TaSi2 on c-BN(001) by ML-r²SCAN → interface energy 4.26 J/m²
zinc oxide (000-1) with a Ta<sub>3</sub>Sn overlayer by ML-r²SCAN → interface energy -1.86 J/m²
O-terminated diamond(110) with a nickel arsenide overlayer by ML-r²SCAN → interface energy 1.45 J/m²
Pt3Pb on CdTe(110) by ML-r²SCAN → interface energy 0.24 J/m²
Ti5Ge3 on α-Ga2O3(0001) by ML-r²SCAN → interface energy -2.89 J/m²
Ga on AlAs(110) by ML-r²SCAN → interface energy 0.70 J/m²
InGaP<sub>2</sub>(110) with a vanadium disilicide overlayer by ML-r²SCAN → interface energy 1.54 J/m²
gallium nitride (10-10) with a TiCu overlayer by ML-r²SCAN → interface energy -0.55 J/m²
Hf5Si3 on Cd2SeTe(110) by ML-r²SCAN → interface energy 0.46 J/m²
silicon(110) with a HfRh<sub>3</sub> overlayer, with C segregation by ML-r²SCAN → interface energy -0.69 J/m²
C49-TiSi2 on CdZnTe2(001) by ML-r²SCAN → interface energy 0.79 J/m²
aluminum nitride (000-1) with a pentatantalum trisilicide overlayer by ML-r²SCAN → interface energy 2.82 J/m²